Properties predicted by machine learning for materials that may not exist

When glassy (Al0.81La0.19)2O3 is calculated with ML-r2SCAN meta-GGA (remark: a learned potential made the glass), the static dielectric constant is 11.8.